ML estimates for materials that may not exist (not calculations).

Q: What does ML-r2SCAN give for melt-quenched amorphous B2O3-HfO2 (48.5 mol% HfO2, balance B2O3) (remark: a learned potential made the glass)?
A: The static dielectric constant is 7.7.

Q: What does ML-r2SCAN give for amorphous Co95Ta5 oxide (remark: a learned potential made the glass)?
A: The static dielectric constant is 14.2.

Task: estimate the ML-r2SCAN result for melt-quenched amorphous Ge7Si85Te8 (remark: a learned potential made the glass).
Answer: static dielectric constant 15.1

Task: estimate the ML-r2SCAN result for melt-quenched amorphous HfO2-Al2O3-TiO2 (16.9 mol% TiO2 and 13 mol% Al2O3, balance HfO2) (remark: a learned potential made the glass).
Answer: static dielectric constant 18.0

Q: What does ML-r2SCAN give for melt-quenched amorphous S37Sb14Se24Te25 (remark: a learned potential made the glass)?
A: The static dielectric constant is 19.2.

Task: estimate the ML-r2SCAN result for melt-quenched amorphous HfO2-La2O3 (29 mol% La2O3, balance HfO2) (remark: a learned potential made the glass).
Answer: static dielectric constant 22.0

Q: What does ML-r2SCAN give for amorphous Fe44Te42Zr14 oxynitride with 50% N (remark: a learned potential made the glass)?
A: The static dielectric constant is 21.1.

Task: estimate the ML-r2SCAN result for melt-quenched amorphous SiO2-Ta2O5 (25 mol% Ta2O5, balance SiO2) (remark: a learned potential made the glass).
Answer: static dielectric constant 7.6

Q: What does ML-r2SCAN give for melt-quenched amorphous B0.58La0.24Bi0.12Y0.06O1.5 (remark: a learned potential made the glass)?
A: The static dielectric constant is 12.8.

Task: estimate the ML-r2SCAN result for melt-quenched amorphous Si0.61B0.31H0.08 (ρ = 2.219 g/cm³) (remark: a learned potential made the glass).
Answer: static dielectric constant 18.4

Task: estimate the ML-r2SCAN result for melt-quenched amorphous B2O3/GeO2/P2O5-doped SiO2 (9.6 mol% B2O3, 9 mol% GeO2 and 2.8 mol% P2O5) (remark: a learned potential made the glass).
Answer: static dielectric constant 3.87

Q: What does ML-r2SCAN give for melt-quenched amorphous TiO2-Ta2O5-Al2O3-SiO2 (22.4 mol% Ta2O5, 5.8 mol% Al2O3 and 3.8 mol% SiO2, balance TiO2) (remark: a learned potential made the glass)?
A: The static dielectric constant is 21.2.